formula, symmetry, system, theory, result
Sr₄TiSb₄, P4₂/nmc, -, ML-r²SCAN + SOC, conduction spin splitting coefficient α 0.0000 eV Å
NiAgAs₂Ir₂, Cmmm, -, ML-r2SCAN meta-GGA, states at Fermi level 0.340 per eV per atom
Sr9Mn7O21, R-3c, -, ML-r²SCAN+U, log moment slope with log volume 0.24
Li₃Ir₂H₉, P6₃/mmc, -, ML-r²SCAN shifted to the HSE06 gap, Abbe number 16.5
"Hg₀.₃₇₅Cd₀.₆₂₅S₀.₀₆₂₅Se₀.₉₃₇₅–CdTe₀.₂₅Se₀.₇₅ heterointerface, coherently strained to (110)-oriented InAs₀.₂₅P₀.₇₅", -, -, ML-HSE06 + SOC, predicted second layer's gap 1.09 eV
SrTm₂Pd₄As₄, Pmmm, -, ML-r2SCAN meta-GGA, resistivity times mean free path 39.5 ×10⁻¹⁶ Ω m²
Sr₃Sn₂O₇(001) [Cmcm] covered by Hf₅Si₃(0001) [P6₃/mcm], -, -, ML-r²SCAN+rVV10, shortest distance across 1.98 Å
Ti3Co2AgPt3, Pc, -, ML-r2SCAN meta-GGA, magnon bandwidth 272 meV
KCaCrCl₆, P312, -, ML-r²SCAN+U+rVV10 shifted to the HSE06 gap, refractive index at 589 nm (across c) 1.73
NbZr2O6, P1, -, ML-r²SCAN+U and HSE06, largest longitudinal d 5.9 pC/N
Sr₂SmRuO₆, P2₁/c, at 300 K, ML-r2SCAN meta-GGA, lattice thermal conductivity in 100 nm grains 2.19 W/(m K)
Gd2Sc2Ga2O, I4/mmm, -, ML-r2SCAN meta-GGA, rms Fermi velocity 3.39 ×10⁵ m/s